Estimates from a network trained on simulations for possibly hypothetical materials (not simulated directly):

Q: What does ML-r2SCAN+rVV10 with HSE06 band edges give for the ZrN(100)/single-layer ZrSe2 junction (remark: this method failed a lab check)?
A: The n-type Schottky barrier height is 0.18 eV.